Neural-network predictions for real and hypothetical materials (not simulated directly):

Formula, Space group, Case, Functional, Result
CaMnAl11(20-1) surface, C2/m, -, ML-RPBE, DFT (RPBE) adsorption energy for O* -1.64 eV
RuNa2As(0001) surface, R3m, -, ML-r²SCAN, O adsorption energy (r2SCAN) -0.60 eV
Ta2NbO8(010) surface, Cmm2, -, an ML model of the study of adsorption in HSE06 (starting from r²SCAN's structures), Ead of H using HSE06 -1.73 eV
BaCaNi, R3m, (11-20) surface, an ML model of the study of adsorption in HSE06+D4 (starting from r²SCAN's structures), adsorption energy E_ads of OH calculated using HSE06 with the D4 dispersion correction -2.26 eV
V2Mo5Cr(010) surface, Pbam, -, ML-RPBE, DFT (RPBE) adsorption energy for N* -1.82 eV
CoMn5Ga2(221) surface, Cmmm, -, "ML-BEEF-vdW, on RPBE's structures", adsorption energy ΔE_ads of CO calculated with the BEEF-vdW functional -1.62 eV
PtSn2(111) surface, Fm-3m, -, "ML-BEEF-vdW, on RPBE's structures", adsorption energy ΔE_ads of OOH calculated with the BEEF-vdW functional 3.51 eV
Ge2Si3As(100) surface, Pnma, -, ML-RPBE, adsorption energy of COOH calculated with the RPBE functional -0.63 eV